Source of all values: a machine-learned model estimating the named method's output, not calculations or measurements. Some random noise has been added.

When a nearest-neighbor Li_Ge–Si_Ge pair in Ge is treated with ML-predicted HSE, the pair binding energy for neutral defects (positive means attraction) is about 0.3 eV.
The binding energy of the complex for neutral pair from neutral constituents (energy released on pairing) that ML-predicted HSE assigns to a substitutional Cl impurity at the O site paired with a substitutional Si impurity at the O site in A-lanthanum oxide is about 0.78 eV.
The short answer is that the ML-predicted r²SCAN interface segregation energy for scandium at an interstitial site at the Ge(111) face beneath a layer of GdSi₂ (remark: an idealized interface) is -1.98 eV.
System: the S interstitial neighboring the Zr interstitial in InGaZnO₄ (#10, long-range-ordered alloy); functional: ML-predicted HSE; binding energy (positive if they attract) (between neutral defects): 3.1 eV.
We consider tungsten at an interstitial site added to the dopant-decorated vacancy GaV in silicon, for which the ML-predicted HSE trapping energy (energy released when the neutral cluster binds one more neutral interstitial) is about 2.9 eV.
The total vacancy-dopant binding energy obtained with ML-predicted HSE for a vacancy decorated with two Te and two Se on adjacent substitutional sites in diamond-cubic Ge (remark: all defects neutral) is 8.0 eV.
For the Pt(i)-Y(Ge) associate in Ge, the binding energy (positive if they attract) (between neutral defects) at the ML-predicted HSE level of theory is 2.9 eV.
With the ML-predicted r²SCAN functional, the segregation energy (dopant energy at the best interface site minus that inside the semiconductor) for substitutional antimony on the Si site in the interfacial region of ScNiSi/Si(001) (remark: an idealized interface) works out to -0.6 eV.
At the ML-predicted r²SCAN level, the segregation energy (final minus initial energy as the dopant leaves the semiconductor interior for the best interface site) for sulfur substituting for Ge at the interface between CoSi₂ and Ge(111) (remark: an idealized interface) is about -2.02 eV.
As for the CuAu(101)/FeB-type TiSi(210) stack with 2/3 ML of sulfur between the layers (remark: not checked against measurements), the work of separation with ML-predicted r²SCAN comes out at 0.51 J/m^2.
If ML-predicted HSE is used for the titanium-titanium pair (Ti_{i}–Ti_{Ge}) in tetragonal GeO2, the resulting binding energy (positive if they attract) (between neutral defects) is 1.1 eV.
